ML estimates for real and hypothetical materials (not first-principles results).

formula	space group	system	method	remark	result
ordered Sn₀.₈Ge₀.₂Se	I4	V_Se⁰, Se-rich	ML-r2SCAN+rVV10	-	energy of formation 2.11 eV
Th3B2C3	P2/m	-	ML-DFT-PBEsol	-	incompressibility 139 GPa
Rb₄Cu₂BiSb	Amm2	-	ML-r2SCAN+rVV10	-	me* 0.37 m_e
P2/c ZnWO₄(010) on C2/m Y₂Si₂O₇(010), lattice match 2	-	-	ML-r2SCAN+rVV10	this method failed a lab check	ideal work of separation 1.48 J/m²
a-Si₀.₈B₀.₂O₁.₇₃₄N₀.₁₁₁	-	-	ML-r2SCAN+rVV10	a learned potential made the glass	Young's modulus of elasticity 63 GPa
YScZr	C2/m	(201) surface	ML-DFT (r2SCAN)	-	specific surface energy 1.25 J/m²
Ba3SiS5	Pnma	-	ML-DFT (r2SCAN)	-	modulus of elasticity in shear 23.1 GPa
Na₂MgGeO₄	Pc	Na_Ge, in the growth that favours it most	ML-r2SCAN with HSE06 band edges	further charges may be stable	defect formation energy E^f for a mid-gap Fermi level 4.23 eV
Ba₂La₂NbAs₅	Pnma	-	ML-DFT (r2SCAN)	-	ε_elec from r2SCAN 12.6
MgWO4	I41/a	Mg migration by the vacancy mechanism, charge: 2, path: the easiest	ML-r2SCAN on a learned potential's paths	-	migration energy 1.47 eV
Ho₄SbO₄Br	C2/m	(001) face	ML-r2SCAN+D4	4f levels left out	IP 3.41 eV
a-Si₀.₅₅Mg₀.₄₅O₀.₇₁₁N₀.₅₅₉	-	-	ML-DFT (r2SCAN)	a learned potential made the glass	static relative permittivity εr 8.8